Surrogate-model predictions

beta-Ga2O3 in C2/m, Ti on Ga's site next to interstitial H; estimated HSE06; association energy (isolated defects minus complex) for (Ti<sub>Ga</sub>–H<sub>i</sub>)<sup>2+</sup> formed from Ti<sub>Ga</sub><sup>+</sup> + H<sub>i</sub><sup>+</sup> -0.39 eV
ZB InP, Ga-Li pair (Ga<sub>In</sub>–Li<sub>i</sub>); surrogate HSE06; association energy (isolated defects minus complex) for neutral pair from neutral constituents 0.01 eV
3C-SiC in F-43m, Ge on Si's site next to a vacancy of C; ML-HSE06; association energy (isolated defects minus complex) for (Ge<sub>Si</sub>–V<sub>C</sub>)<sup>2+</sup> formed from Ge<sub>Si</sub><sup>0</sup> + V<sub>C</sub><sup>2+</sup> 0.43 eV
m-ZrO<sub>2</sub>, defect pair of an interstitial F atom and an interstitial vanadium atom; ML-estimated HSE06; association energy (isolated defects minus complex) for (F<sub>i</sub>–vanadium<sub>i</sub>)<sup>-</sup> formed from F<sub>i</sub><sup>-</sup> + vanadium<sub>i</sub><sup>0</sup> 0.28 eV
hexagonal BN, Zn on B's site next to interstitial H; ML-predicted HSE06; association energy (isolated defects minus complex) for (Zn<sub>B</sub>–H<sub>i</sub>)<sup>2-</sup> formed from Zn<sub>B</sub><sup>-</sup> + H<sub>i</sub><sup>-</sup> -0.54 eV
corundum (Al<sub>2</sub>O<sub>3</sub>), aluminum divacancy (V<sub>Al</sub>–V<sub>Al</sub>); ML-predicted HSE06; association energy (isolated defects minus complex) for (V<sub>Al</sub>–V<sub>Al</sub>)<sup>6-</sup> formed from V<sub>Al</sub><sup>3-</sup> + V<sub>Al</sub><sup>3-</sup> -2.18 eV
wurtzite GaN in P63mc, Cl on N's site next to Fe on Ga's site; estimated HSE06; association energy (isolated defects minus complex) for E<sub>F</sub> at midgap 0.51 eV
diamond-cubic Ge, S-N pair (S<sub>Ge</sub>–N<sub>i</sub>); estimated HSE06; association energy (isolated defects minus complex) for neutral pair from neutral constituents 1.42 eV
hafnon (HfSiO<sub>4</sub>), Br-K pair (Br<sub>O</sub>–K<sub>i</sub>); ML-predicted HSE06; association energy (isolated defects minus complex) for (Br<sub>O</sub>–K<sub>i</sub>)<sup>0</sup> formed from Br<sub>O</sub><sup>-</sup> + K<sub>i</sub><sup>+</sup> 0.88 eV
rhombohedral LaAlO<sub>3</sub>, K-Li pair (K<sub>La</sub>–Li<sub>La</sub>); ML-predicted HSE06; association energy (isolated defects minus complex) for (K<sub>La</sub>–Li<sub>La</sub>)<sup>2-</sup> formed from K<sub>La</sub><sup>2-</sup> + Li<sub>La</sub><sup>0</sup> 0.92 eV
cubic BAs in F-43m, No. 216, C-N pair (C<sub>As</sub>–N<sub>As</sub>); surrogate HSE06; association energy (isolated defects minus complex) for (C<sub>As</sub>–N<sub>As</sub>)<sup>-</sup> formed from C<sub>As</sub><sup>-</sup> + N<sub>As</sub><sup>0</sup> 0.01 eV
beta-Si<sub>3</sub>N<sub>4</sub> in P6<sub>3</sub>/m, No. 176, Ba-O pair (Ba<sub>Si</sub>–O<sub>N</sub>); ML-HSE06; association energy (isolated defects minus complex) for (Ba<sub>Si</sub>–O<sub>N</sub>)<sup>3-</sup> formed from Ba<sub>Si</sub><sup>2-</sup> + O<sub>N</sub><sup>-</sup> 0.39 eV
zinc-blende GaAs, B-P pair (B<sub>Ga</sub>–P<sub>As</sub>); ML-HSE06; association energy (isolated defects minus complex) for (B<sub>Ga</sub>–P<sub>As</sub>)<sup>0</sup> formed from B<sub>Ga</sub><sup>0</sup> + P<sub>As</sub><sup>0</sup> -0.12 eV
MgO in Fm-3m, Ge on Mg's site next to Sc on Mg's site; ML-estimated HSE06; association energy (isolated defects minus complex) for neutral pair from neutral constituents 0.86 eV
zinc-blende SiGe, B-H pair (B<sub>Si</sub>–H<sub>Ge</sub>), chemically ordered alloy; ML-estimated HSE06; association energy (isolated defects minus complex) for (B<sub>Si</sub>–H<sub>Ge</sub>)<sup>2-</sup> formed from B<sub>Si</sub><sup>-</sup> + H<sub>Ge</sub><sup>-</sup> -0.63 eV
anatase TiO<sub>2</sub> in I4<sub>1</sub>/amd, No. 141, Sn-W pair (Sn<sub>Ti</sub>–W<sub>Ti</sub>); ML-estimated HSE06; association energy (isolated defects minus complex) for (Sn<sub>Ti</sub>–W<sub>Ti</sub>)<sup>0</sup> formed from Sn<sub>Ti</sub><sup>0</sup> + W<sub>Ti</sub><sup>0</sup> -0.04 eV
α-quartz SiO2 in P3221, Sb on Si's site next to interstitial vanadium (V, which isn't a vacancy); ML-estimated HSE06; association energy (isolated defects minus complex) for E<sub>F</sub> at the CBM 0.82 eV
alpha-SnO in P4/nmm, No. 129, La-La pair (La<sub>Sn</sub>–La<sub>Sn</sub>); ML-HSE06; association energy (isolated defects minus complex) for neutral pair from neutral constituents 0.85 eV
monoclinic HfZrO<sub>4</sub> in Pc, No. 7, O-Li pair (O<sub>Hf</sub>–Li<sub>i</sub>), chemically ordered alloy; surrogate HSE06; association energy (isolated defects minus complex) for (O<sub>Hf</sub>–Li<sub>i</sub>)<sup>3-</sup> formed from O<sub>Hf</sub><sup>4-</sup> + Li<sub>i</sub><sup>+</sup> 2.14 eV
tetragonal SrTiO<sub>3</sub> in I4/mcm, No. 140, Ta-N pair (Ta<sub>Sr</sub>–N<sub>i</sub>); ML-HSE06; association energy (isolated defects minus complex) for (Ta<sub>Sr</sub>–N<sub>i</sub>)<sup>4+</sup> formed from Ta<sub>Sr</sub><sup>3+</sup> + N<sub>i</sub><sup>+</sup> 0.49 eV
cubic C in Fd-3m, No. 227, As-Na pair (As<sub>C</sub>–Na<sub>i</sub>); estimated HSE06; association energy (isolated defects minus complex) for (As<sub>C</sub>–Na<sub>i</sub>)<sup>-</sup> formed from As<sub>C</sub><sup>0</sup> + Na<sub>i</sub><sup>+</sup> + 2 e⁻ 1.91 eV
argutite (GeO<sub>2</sub>), Y-C pair (Y<sub>Ge</sub>–C<sub>i</sub>); estimated HSE06; association energy (isolated defects minus complex) for (Y<sub>Ge</sub>–C<sub>i</sub>)<sup>-</sup> formed from Y<sub>Ge</sub><sup>-</sup> + C<sub>i</sub><sup>0</sup> 0.57 eV
monoclinic HfO<sub>2</sub>, F-K pair (F<sub>i</sub>–K<sub>i</sub>); ML-HSE06; association energy (isolated defects minus complex) for (F<sub>i</sub>–K<sub>i</sub>)<sup>0</sup> formed from F<sub>i</sub><sup>-</sup> + K<sub>i</sub><sup>+</sup> 0.68 eV
CuAu-I ordered InGaAs<sub>2</sub>, Ge-Sn pair (Ge<sub>Ga</sub>–Sn<sub>In</sub>), chemically ordered alloy; ML-HSE06; association energy (isolated defects minus complex) for (Ge<sub>Ga</sub>–Sn<sub>In</sub>)<sup>2+</sup> formed from Ge<sub>Ga</sub><sup>+</sup> + Sn<sub>In</sub><sup>+</sup> -0.28 eV
zinc-blende ZnSe in F-43m, No. 216, S-Cr pair (S<sub>Se</sub>–Cr<sub>i</sub>); ML-HSE06; association energy (isolated defects minus complex) for (S<sub>Se</sub>–Cr<sub>i</sub>)<sup>0</sup> formed from S<sub>Se</sub><sup>0</sup> + Cr<sub>i</sub><sup>0</sup> 0.21 eV
bixbyite In2O3 in Ia-3, Ti on In's site next to interstitial Mn; estimated HSE06; association energy (isolated defects minus complex) for (Ti<sub>In</sub>–Mn<sub>i</sub>)<sup>4+</sup> formed from Ti<sub>In</sub><sup>+</sup> + Mn<sub>i</sub><sup>3+</sup> -0.69 eV
wurtzite AlN in P63mc, Ba on Al's site next to Ca on Al's site; surrogate HSE06; association energy (isolated defects minus complex) for (Ba<sub>Al</sub>–Ca<sub>Al</sub>)<sup>2-</sup> formed from Ba<sub>Al</sub><sup>-</sup> + Ca<sub>Al</sub><sup>-</sup> -0.34 eV
diamond cubic Si in Fd-3m, Ag on Si's site next to interstitial O; ML-estimated HSE06; association energy (isolated defects minus complex) for E<sub>F</sub> at midgap 0.5 eV
zinc-blende ZnS in F-43m, No. 216, Li-O pair (Li<sub>Zn</sub>–O<sub>i</sub>); ML-predicted HSE06; association energy (isolated defects minus complex) for (Li<sub>Zn</sub>–O<sub>i</sub>)<sup>-</sup> formed from Li<sub>Zn</sub><sup>-</sup> + O<sub>i</sub><sup>0</sup> 0.47 eV
2H-WSe<sub>2</sub>, Fe-N pair (Fe<sub>W</sub>–N<sub>Se</sub>); estimated HSE06; association energy (isolated defects minus complex) for neutral pair from neutral constituents 0.11 eV
tetragonal rutile SnO<sub>2</sub>, F-Hf pair (F<sub>O</sub>–Hf<sub>Sn</sub>); surrogate HSE06; association energy (isolated defects minus complex) for neutral pair from neutral constituents 0.15 eV
wurtzite BeO in P63mc, Re on Be's site next to Y on Be's site; ML-predicted HSE06; association energy (isolated defects minus complex) for (Re<sub>Be</sub>–Y<sub>Be</sub>)<sup>+</sup> formed from Re<sub>Be</sub><sup>0</sup> + Y<sub>Be</sub><sup>+</sup> 0.46 eV